Output of a DFT surrogate for possibly hypothetical materials:

Zn3B2Se6 (space group R3) / ML-r²SCAN+rVV10 / G-modulus 28 GPa
hexagonal CaZr3FeGe6Mo (space group P6_3/mmc, No. 194) / ML-r2SCAN / G-modulus 69 GPa